Surrogate-model predictions

estimated r2SCAN+rVV10 run on Sr(111) on MoC(10−11) (tungsten carbide structure) (remark: this method has passed no lab check, and failed one on pairs that react) finished: ideal work of separation (W_sep) = 2.1 J m-2
estimated r2SCAN+rVV10 run on YB2(11-20) [P6/mmm] with a ZrAl3(001) [I4/mmm] overlayer finished: separation work = 2.7 J m-2
estimated r2SCAN+rVV10 run on SrIn2P2(10-10) [P63/mmc] with a LaPd3(110) [Pm-3m] overlayer (remark: this method failed a lab check: work of separation) finished: separation work = 1.8 J m-2
estimated r2SCAN+rVV10 run on I4/mmm KrF2(112) on Pnma LaInO3(001) finished: separation work = 2.1 J m-2
estimated r2SCAN+rVV10 run on Ag2ZnSiO4(010) [Pc] with a Cs2S(100) [Pnma] overlayer finished: separation work = 0.5 J m-2
estimated r2SCAN+rVV10 run on FePt(101) [P4/mmm] with a RhSi(110) [P213] overlayer finished: separation work = 3.3 J m-2
estimated r2SCAN+rVV10 run on CuZn(110) on LiYF4(112) (scheelite structure) (remark: this method failed a lab check: a work of adhesion's change between two substrates) finished: ideal work of separation (W_sep) = 0.4 J m-2
estimated r2SCAN+rVV10 run on SrTiO3(110) [Pm-3m] with a NdAlO3(01-12) [R-3c] overlayer finished: separation work = 1.7 J m-2
estimated r2SCAN+rVV10 run on Ge(110) [Fd-3m] with a Sn(100) [I41/amd] overlayer (remark: this method failed a lab check: work of separation) finished: separation work = 1.3 J m-2
estimated r2SCAN+rVV10 run on P63/mmc Ru(10-11) on Cmc21 MoP2(021) finished: separation work = 4.1 J m-2
estimated r2SCAN+rVV10 run on Dy2O2Te(103) [I4/mmm] with an InAs(110) [F-43m] overlayer finished: separation work = 0.5 J m-2
estimated r2SCAN+rVV10 run on Pm-3m YAg(110) on Fd-3m Lu2Ti2O7(110) (remark: this method failed a lab check: work of separation) finished: separation work = 1.8 J m-2
estimated r2SCAN+rVV10 run on RuO2(101) [P42/mnm] with a ThIr5(0001) [P6/mmm] overlayer finished: separation work = 3.5 J m-2
estimated r2SCAN+rVV10 run on Ir(111) bonded to Mo2C(101) (ζ-Fe2N type) (remark: this method has passed no lab check, and failed one on pairs that react) finished: ideal work of separation (W_sep) = 4.5 J m-2
estimated r2SCAN+rVV10 run on Pm-3m FeRh(111) on Fm-3m SrO(100) (remark: this method failed a lab check: work of separation) finished: separation work = 2.1 J m-2
estimated r2SCAN+rVV10 run on Pm-3m ScF3(100) on F-43m ZnSe(100) finished: separation work = 0.9 J m-2
estimated r2SCAN+rVV10 run on P-62m Pd2Si(0001) on Fdd2 PdF4(110) (remark: this method failed a lab check: work of separation) finished: separation work = 3.3 J m-2
estimated r2SCAN+rVV10 run on P-6m2 TaN(11-20) on Fm-3m LiCl(100) (remark: this method failed a lab check: work of separation) finished: separation work = 0.7 J m-2
estimated r2SCAN+rVV10 run on LiF(100) [Fm-3m] with a LiCl(100) [Fm-3m] overlayer finished: separation work = 0.2 J m-2
estimated r2SCAN+rVV10 run on C(100) [Fd-3m] with a ZrTe2(0001) [P-3m1] overlayer (remark: this method failed a lab check: work of separation) finished: separation work = 0.6 J m-2
estimated r2SCAN+rVV10 run on Fm-3m Au(111) on P4/nmm SmSF(001) (remark: this method failed a lab check: work of separation) finished: separation work = 0.8 J m-2
estimated r2SCAN+rVV10 run on P63/mmc PtSb(10-10) on I4/mcm Hf2Si(211) finished: separation work = 2.5 J m-2
estimated r2SCAN+rVV10 run on Ca3PN(100) [Pm-3m] with a Ti3AlC(100) [Pm-3m] overlayer (remark: this method failed a lab check: work of separation) finished: separation work = 1.6 J m-2
estimated r2SCAN+rVV10 run on NaI(100) [Fm-3m] with a Bi12SiO20(100) [I23] overlayer finished: separation work = 0.5 J m-2
estimated r2SCAN+rVV10 run on Ni2Si(001) [Pnma] with an Ag(110) [Fm-3m] overlayer finished: separation work = 2.6 J m-2
estimated r2SCAN+rVV10 run on LaMg(110) [Pm-3m] with a ScSi(010) [Cmcm] overlayer finished: separation work = 1.6 J m-2
estimated r2SCAN+rVV10 run on RbO(011) [Immm] with an Y2Si2O7(110) [C2/m] overlayer finished: separation work = 0.6 J m-2
estimated r2SCAN+rVV10 run on Ce(111) bonded to TiC(110) (rock salt type) (remark: this method has passed no lab check, and failed one on pairs that react) finished: ideal work of separation (W_sep) = 4.1 J m-2
estimated r2SCAN+rVV10 run on TiAl(101) bonded to LaScO3(100) (orthorhombic perovskite type) (remark: this method failed a lab check: a work of adhesion's change between two substrates) finished: ideal work of separation (W_sep) = 1.8 J m-2
estimated r2SCAN+rVV10 run on Fm-3m Ag(100) on P63/mcm Y5Si3(0001) finished: separation work = 2 J m-2
estimated r2SCAN+rVV10 run on P42/mnm MoO2(101) on Pm-3m NbIr3(111) finished: separation work = 3.4 J m-2
estimated r2SCAN+rVV10 run on ScPt3(100) [Pm-3m] with a SrTl(100) [Pm-3m] overlayer finished: separation work = 3.2 J m-2